Estimates for ideal, clean interfaces

C2/m Hf2Te(001) on I4/m Zr5Te4(110) by ML-r2SCAN+rVV10 -> interfacial work of separation 1.43 J m⁻²
R-3c Ni3C(01-12) on I4/mcm Hf2Si(211) by ML-r2SCAN+rVV10 -> interfacial work of separation 4.39 J m⁻²
P6222 TaGe2(0001) on I41/amd Sn(101) by ML-r2SCAN+rVV10 -> interfacial work of separation 1.76 J m⁻²
cubic Fe(110) covered by tetragonal Fe2B(101) by ML-r2SCAN+rVV10 -> interfacial work of separation 4.54 J m⁻²
P63/mmc Nb2AlC(0001) on Pm-3m ScPt3(100) by ML-r2SCAN+rVV10 -> interfacial work of separation 5.75 J m⁻²
cubic Co2MnGa(100) covered by tetragonal NbPd3(001) by ML-r2SCAN+rVV10 -> interfacial work of separation 5.62 J m⁻²
tetragonal TaMoN(001) covered by tetragonal Cr5B3(112) by ML-r2SCAN+rVV10 -> interfacial work of separation 3.17 J m⁻²
MgCu2-type ZrW2(110) covered by tetragonal Nb5Te4(100) by ML-r2SCAN+rVV10 -> interfacial work of separation 2.07 J m⁻²